| Formula | Space group | Case | Theory | Remark | Result |
|---|---|---|---|---|---|
| Ba$_5$ZnO$_6$ | C2/m, No. 12 | (131) facet, from the bulk band edges | ML-r2SCAN | - | ionisation energy 3.2 eV |
| Sr$_2$Rh$_4$GaSn$_3$ | P-4m2, No. 115 | - | ML-r2SCAN | - | plasma frequency ω$_p$ 3.8 eV |
| YSc$_2$Ge$_6$SbO$_{12}$ | C2/m, No. 12 | (110) facet | ML-r2SCAN | - | E$_{surf}$ 0.4 J/m² |
| SiGe (Ge content 9.375%)/SiSn (Sn content 9.375%), coherently strained to (001)-oriented Si | - | - | ML-HSE06 + SOC | this method failed a lab check | valence band offset E$_v$(first layer) − E$_v$(second layer) -0.3 eV |